Predictions of a model fitted to DFT (not simulated directly):

## Mg4ZnSe5 [P42/m, No. 84]
ML-HSE06, on the structure from r2SCAN+rVV10 results
high-frequency dielectric constant: 4.60

## Pnma PtSi(100) on a P2/c ScTaO4(110) substrate
ML-r2SCAN+rVV10 results
remark: this method failed a lab check
ideal work of separation (W_sep): 1.31 J m-2

## monolayer PdSe2 on Zn(10-10)
ML-r2SCAN+rVV10 results
unrelaxed work of separation W_sep: 0.54 J m-2

## CaIn2Ge2Mo2Cl [Cmcm, No. 63]
ML-r²SCAN results
G: 42.5 GPa

## amorphous SiO2/HfO2 interface modified by an oxide layer of 75 at.% Dy and 25 at.% Ac on a cation basis
ML-r²SCAN results
remark: a learned potential made the glass; this method failed a lab check; the HfO2 is largely crystalline
ΔVt: -0.445 V

## Cs5Rb10Ge3Pt2F35 [P4/mbm, No. 127]
ML-HSE results
estimated bandgap: 4.63 eV

## a-HfO2 covered by largely disordered Cd, with 4.5 interfacial O atoms per nm²
ML-r²SCAN results
remark: a learned potential made the glass; this method failed a lab check
effective work function (EWF): 4.91 eV

## Mg4Au3As [R-3m, No. 166], neutral V_As, arsenic chemical potential at its upper limit
ML-r²SCAN results
energy of formation: 1.31 eV